Estimates for ideal, clean interfaces

Crystal; Theory; Remark; Work of separation [J m⁻²]
F-43m LiAlGe(110) on P63mc InN(11-20); ML-predicted r²SCAN+rVV10; -; 1.62
La(001)–Ti-terminated Ti₅Si₃(0001) interface; ML-predicted r²SCAN+rVV10; this method has passed no lab check, and failed one on pairs that react; 2.49
Co₂MnGa(110)/InGaP₂(100) [zincblende (110)] interface; ML-predicted r²SCAN+rVV10; this method failed a lab check: work of separation; 2.44
ScGe₂(010)/HgCdO₂(111̄) interface; ML-predicted r²SCAN+rVV10; this method failed a lab check: work of separation; 2.73
I4/m Hf5Te4(110) on P63/mmc InSe(0001); ML-predicted r²SCAN+rVV10; this method failed a lab check: work of separation; 0.53
ZnIn₂Te₄(100)/NbFeSb(110) interface; ML-predicted r²SCAN+rVV10; -; 1.64
SrNb₄O₆(001)/TiW(100) [bcc (100)] interface; ML-predicted r²SCAN+rVV10; -; 2.1
ScSb(100)/CoGe₂(111) interface; ML-predicted r²SCAN+rVV10; -; 1.24
ZnO(112̄0)/Cs₂S(001) interface; ML-predicted r²SCAN+rVV10; -; 0.63
CuCl(110)/cubic CdS(110) interface; ML-predicted r²SCAN+rVV10; -; 0.41
PtSb(101̄0)/Co₂MnGe(110) interface; ML-predicted r²SCAN+rVV10; -; 2.47
LaH₂(111)/Ta₆S(001) interface; ML-predicted r²SCAN+rVV10; -; 2.1
I41md NbAs(001) on F-43m ZnTe(110); ML-predicted r²SCAN+rVV10; this method failed a lab check: work of separation; 2.09
TaTe₄(110)/Pt₆Si₅(001) interface; ML-predicted r²SCAN+rVV10; -; 1.07
ErMg(110)/TaSi₂(101̄0) interface; ML-predicted r²SCAN+rVV10; -; 3.15
P6/mmm YSi2(10-11) on Pnma Nb2C(100); ML-predicted r²SCAN+rVV10; -; 2.81
ZnGa₂Te₄(100)/orthorhombic SrZrO₃(010) interface; ML-predicted r²SCAN+rVV10; -; 0.44
Sb(0001)/Nb₄AlC₃(0001) interface; ML-predicted r²SCAN+rVV10; -; 1.9
Fm-3m YH2(111) on Pnma Pd3B(001); ML-predicted r²SCAN+rVV10; -; 2.3
Mn₂Au(001)/TiAl₃(112) interface; ML-predicted r²SCAN+rVV10; -; 3.04
Im-3m W(111) on Pnnm NiSb2(110); ML-predicted r²SCAN+rVV10; -; 3.67
Pnma ZrPtGe(001) on P42/mnm MgF2(110); ML-predicted r²SCAN+rVV10; this method failed a lab check: work of separation; 1.03
Sr₃P₂O₈(011̄2)/Ho₂O₃(110) interface; ML-predicted r²SCAN+rVV10; -; 1.6
Ag₂BaS₂(0001)/Sm₂O₂Te(103) interface; ML-predicted r²SCAN+rVV10; -; 0.82